Estimates, from a fitted model

# ML-estimated phonon thermal conductivity [W/(m K)]; ML-estimated thermal conductivity [W/(m K)]; ML-estimated formation enthalpy per atom [eV atom⁻¹]
CeSb<sub>0.8</sub>P<sub>1.2</sub>Pt<sub>1.7</sub> | 3.45, 2.30, -1.1
Ag<sub>2</sub>TaKS<sub>4</sub> | 0.56, 0.63, -0.8
PdSi<sub>3</sub> | 9.3, 18.3, -0.19
Ag<sub>44</sub>Eu<sub>7</sub>As<sub>23</sub> | 0.54, 6.3, -0.25
MgTi<sub>0.5</sub>K<sub>0.5</sub>Ni<sub>2</sub>Sb<sub>2</sub> | 2.29, 10.5, -0.48
Ba<sub>0.038</sub>Sr<sub>0.912</sub>Mg<sub>2</sub>P<sub>2</sub> | 5.5, 5.6, -1.1
F-43m LuAlSn | 4.81, 24.4, -0.54
MgGeAs<sub>2</sub> | 9.6, 8.4, -0.34
Cu<sub>2</sub>Te<sub>2</sub>As | 1.70, 3.65, -0.10
Ag<sub>2</sub>BaTe<sub>2</sub> | 0.498, 0.465, -0.9
SnZnRb<sub>2</sub>S<sub>4</sub> | 1.16, 1.04, -1.1
ZrCo0.98Ir0.02Sb | 13.6, 16.5, -0.79
Ca<sub>0.4</sub>Gd<sub>0.6</sub>Mn<sub>2.4</sub>Zn<sub>13.56</sub>Al<sub>6.04</sub> | 2.42, 16.9, -0.21
CoSi<sub>0.9</sub>Ge<sub>0.1</sub> | 6.8, 4.89, -0.46
Cd<sub>2</sub>Ba<sub>3</sub>GeO<sub>3</sub> | 1.22, 0.95, -1.9
AlCa<sub>3</sub>Sb<sub>3</sub> | 1.44, 1.52, -0.9